Estimates, from a fitted model

compound | ML-estimated thermal conductivity k [W/(m K)]
Eu$_{0.8}$Ca$_{0.2}$Fe$_{2}$As$_{2}$: 2.49
Hf$_{0.78}$Dy$_{0.22}$O$_{1.925}$: 2.17
Ca$_{3.71}$Ho$_{0.29}$Bi$_{3}$: 0.78
Ti$_{0.6}$Zr$_{0.4}$SbCo (F$\bar{4}$3m): 13.2
KBiBr: 0.86
RbLaHf$_{2}$O$_{6}$: 3.22
KCu2SbTe4: 0.86
Na$_{4}$Mn$_{2}$GaCl$_{11}$: 0.93
NaAsSeO: 1.37
TiCoP (F-43m): 14.1
Er$_{2}$AgPS$_{6}$: 0.92
InCl3: 1.69
AlGe$_{2}$HO$_{6}$: 5.4
Nb2Cd2Se7 (Fd-3m): 0.83
NiSiZr: 8.9
KPd$_{2}$Se$_{3}$: 1.84
CuInS$_{0.17}$Se$_{1.83}$ (I$\bar{4}$2d): 3.10
La$_{0.01}$Sr$_{1.99}$Nb$_{2}$O$_{7}$: 1.35
Si3NiP3.98Cl0.02: 9.3
CsFePb$_{2}$Br$_{2}$Cl$_{5}$: 0.438
RbPb$_{2}$F$_{5}$: 0.71
Sn$_{2}$B$_{2}$S$_{7}$ (Fm$\bar{3}$m): 1.83
BeGeAs$_{2}$ (I$\bar{4}$2d): 36.2
Te$_{0.75}$S$_{0.25}$: 1.44
Na3BiPt3: 19.7
Sc0.09Al0.91N: 12.1
BaTaF7 (barium tantalum fluoride): 1.58
Ba4Ti2Ni8Bi3P4: 9.3
MgHgGe$_{2}$As$_{4}$ (I$\bar{4}$): 2.66
GaAs$_{2}$AuSe$_{4}$: 1.02
NaEr$_{0.02}$Y$_{0.98}$F$_{4}$: 4.56
Mg$_{2}$Ge$_{0.5}$Si$_{0.5}$: 4.09